Estimates, from a fitted model

For each compound: ML-estimated room-temperature thermal conductivity [W/(m K)]; ML-estimated bulk modulus [GPa]
Mg2Ge0.24Si0.76 (Fm-3m, No. 225): 4.0 55
zinc cadmium sulfide (Zn0.13Cd0.87S): 5.8 62
niobium palladium sulfide (Nb2PdS6): 13 51
cesium yttrium mercury antimonide (Cs2YHg2Sb3): 0.64 23
rubidium silver sulfide (RbAg9S5): 0.26 51
cerium zirconium antimonide (CeZr4Sb12): 4.2 80
zirconium titanium cobalt antimonide (Zr0.15Ti0.85CoSb): 14 140
InP0.94Sb0.06: 19 67
lutetium cesium selenide (LuCsSe2): 1.7 41
CaSe2O7: 2.6 36
potassium iridium bromide (K2IrBr5): 0.64 14
beryllium gallium silver telluride (Be2GaAgTe4): 3.6 52
Cd2Sn0.78Si0.22: 19 50
bismuth yttrium selenide (BiYSe3): 0.9 41
Zn3TiO10P2: 2.3 100
beryllium aluminum chromium oxide (BeAl1.99Cr0.01O4): 31 250
TiSeO5: 3.2 59
lanthanum lithium phosphide (LaLiP2): 2.6 64
ClLiO3: 1.7 27
silver mercury bismuth sulfide (AgHg2BiS4): 0.40 41
SrFe4As3: 3.0 80
Zr5Sb3Pd (P6_3/mcm, No. 193): 6.8 120
beryllium phosphide (Be3P2): 20 100
calcium nickel antimonide (CaNiSb): 22 67
sodium thulium thallium telluride (NaTmTl2Te4): 1.5 27
RbInTe2: 0.9 17
SbF5: 2.6 14
CaZnC2O6: 3.1 100
ZnSnP0.4As1.6: 2.7 64
Y3Ge4P4: 15 90
rubidium cadmium indium selenide (RbCd4In5Se12): 1.1 28
Ge5Se4S: 1.4 37